tetragonal Ca2F8KLa in I4/mmm, tetragonal | ML-r²SCAN | hole mass 5.5 m_e
Sm2GdMg6PN6 in P-3m1 | ML-r²SCAN | hole mass 0.74 m_e
tetragonal manganese(II) arsenate in I-4, tetragonal | ML-r2SCAN+U | hole mass 8.3 m_e
monoclinic VO2F·H2O in Pc, monoclinic | ML-r²SCAN | hole mass 4.3 m_e
trigonal F4Hg3Se in P3, trigonal | ML-r2SCAN+rVV10 | hole mass 2.63 m_e
Na3V3O8 in P-4m2 | ML-r2SCAN+U | hole mass 9.8 m_e
monoclinic Ce2Li2Se6Sn in C2/m, monoclinic | ML-r2SCAN+rVV10 | hole mass 2.62 m_e
trigonal Cl6HfKTl in P-31c, trigonal | ML-r2SCAN+rVV10 | hole mass 1.83 m_e
orthorhombic Li8NdS30Tl14V7 in Fddd, orthorhombic | ML-r2SCAN+rVV10 | hole mass 1.65 m_e
monoclinic AgCaTe3Y in P21/m, monoclinic | ML-r2SCAN+rVV10 | hole mass 0.54 m_e
tetragonal AlLa2O8Tl in I-4, tetragonal | ML-r2SCAN+rVV10, without spin-orbit coupling, averaged at 300 K, over all directions | mean hole mass 4.3 mₑ
monoclinic Ca2CeP4Th in P2/m, monoclinic | ML-r2SCAN+rVV10 | hole mass 0.97 m_e
monoclinic CaCl6Th in C2/m, monoclinic | ML-r2SCAN+rVV10 | hole mass 2.39 m_e
rhombohedral Ac2H4Te in R-3m, rhombohedral | ML-r²SCAN | hole mass 0.78 m_e
orthorhombic Br3FNiTl2 in Immm, orthorhombic | ML-r2SCAN+U | hole mass 0.83 m_e
tetragonal FeGeLiMgS4 in P-421m, tetragonal | ML-r²SCAN | hole mass 4.6 m_e
trigonal AsCaLi2PSr in P3m1, trigonal | ML-r²SCAN | hole mass 0.49 m_e
monoclinic Br3Ca2F in C2/m, monoclinic | ML-r2SCAN+rVV10 | hole mass 2.19 m_e
La3CuO5 in C2/m | ML-r2SCAN+rVV10 | hole mass 4.4 m_e
SrCdPI in R-3m | ML-r2SCAN+rVV10 | hole mass 1.16 m_e
LaRbZnAs2 in P3m1 | ML-r²SCAN | hole mass 0.55 m_e
orthorhombic C9H11N3S2 in Cmc21, orthorhombic | ML-r2SCAN+rVV10 | hole mass 6.5 m_e
Ca2YNbO6 in C2/m | ML-r²SCAN | hole mass 2.63 m_e
SbP3S2N6F21 in C2/m | ML-r2SCAN+rVV10 | hole mass 19.9 m_e